Within ML-r²SCAN with HSE06's shift, a-Hf12Ta9.4Zr6.8Bi4.2O67.5 (remark: a learned potential made the glass; this method failed a lab check) is found to have an estimated Tauc band gap of 4.5 eV.
Within ML-r²SCAN and r²SCAN+rVV10, SnAgNaS3 (Cc, No. 9) is found to have an ε(0) of 8.
Within ML-r²SCAN+rVV10, BiSn4Ti2Hf2Ca (R-3m, No. 166) is found to have a Drude plasma energy ħΩ_p of 2.5 eV.
GaTe5 (Cmcm, No. 63) was studied in ML-r²SCAN+rVV10, where its Drude plasma energy ħΩ_p equals 4.6 eV.